Rough figures, taken from calculations and perturbed at random

wurtzite AlN [#186], Ti–Zn defect pair (Ti_Al–Zn_Al) / approximate HSE06 / donor level (+1/0) below Ec 5.08 eV
α-quartz SiO₂, Ge–F defect pair (Ge_Si–Fᵢ) / approximate HSE06 (remark: Ge_Si–F_i can rearrange into a lower defect) / acceptor level (0/-1) below Ec 6.04 eV